Estimates for ideal, clean interfaces

{"formula": "Pd(111) in contact with La2SiO5(−101) (X1 oxyorthosilicate structure)", "xc": "surrogate r2SCAN+rVV10", "remark": "this method failed a lab check: a work of adhesion's change between two substrates", "work of separation (WoS) [J m-2]": 1.22}
{"formula": "CuPd(110) in contact with B-terminated NbB2(0001) (aluminium diboride structure)", "xc": "surrogate r2SCAN+rVV10", "remark": "this method has passed no lab check, and failed one on pairs that react", "work of separation (WoS) [J m-2]": 3.68}
{"formula": "R-3m Ti5Al2C3(0001) on R-3m TlSbTe2(0001)", "xc": "surrogate r2SCAN+rVV10", "remark": "this method failed a lab check: work of separation", "work of interfacial separation [J m-2]": 2.36}
{"formula": "P21/c SrBiO3(011) on Fd-3m ZnGa2O4(111)", "xc": "surrogate r2SCAN+rVV10", "work of interfacial separation [J m-2]": 2.72}
{"formula": "P4/mmm TaRu(101) on P63/mmc Ru(10-10)", "xc": "surrogate r2SCAN+rVV10", "work of interfacial separation [J m-2]": 5.65}
{"formula": "R-3m Y2C(0001) on Cmce KO(110)", "xc": "surrogate r2SCAN+rVV10", "remark": "this method failed a lab check: work of separation", "work of interfacial separation [J m-2]": 2.35}
{"formula": "tetragonal ZrO2(101) deposited on Sc2O2S(0001)", "xc": "surrogate r2SCAN+rVV10", "work of interfacial separation [J m-2]": 2.3}
{"formula": "V6Si5(010) deposited on GaAsO4(01-12)", "xc": "surrogate r2SCAN+rVV10", "remark": "this method failed a lab check: work of separation", "work of interfacial separation [J m-2]": 2.39}
{"formula": "C2/m TiO(001) on R-3c CaCO3(10-11)", "xc": "surrogate r2SCAN+rVV10", "remark": "this method failed a lab check: work of separation", "work of interfacial separation [J m-2]": 1.22}
{"formula": "NdMg2(100) deposited on cubic CdSe(100)", "xc": "surrogate r2SCAN+rVV10", "remark": "this method failed a lab check: work of separation", "work of interfacial separation [J m-2]": 2.22}
{"formula": "P63/mmc Pr(0001) on R-3c Ga2O3(01-12)", "xc": "surrogate r2SCAN+rVV10", "remark": "this method failed a lab check: work of separation", "work of interfacial separation [J m-2]": 2.31}
{"formula": "Zr(0001) deposited on PtSn(10-11)", "xc": "surrogate r2SCAN+rVV10", "work of interfacial separation [J m-2]": 3.75}
{"formula": "BaNb4O6(001) deposited on NdS(100)", "xc": "surrogate r2SCAN+rVV10", "work of interfacial separation [J m-2]": 2.14}
{"formula": "CdCl2(0001) deposited on Ca3GeO(121)", "xc": "surrogate r2SCAN+rVV10", "work of interfacial separation [J m-2]": 0.56}
{"formula": "Cs2O(0001) deposited on cubic GaN(111)A", "xc": "surrogate r2SCAN+rVV10", "work of interfacial separation [J m-2]": 0.72}
{"formula": "YbHg(110) deposited on FeAl6(100)", "xc": "surrogate r2SCAN+rVV10", "work of interfacial separation [J m-2]": 2.12}